Surrogate-model predictions

- hafnium oxide (#29), Va(O)-B(Hf) pair: estimated HSE06 hybrid DFT pairing energy ((B(Hf)–Va(O))′′ from B(Hf)′′ + Va(O)^×, energy cost of separating the pair) 0.82 eV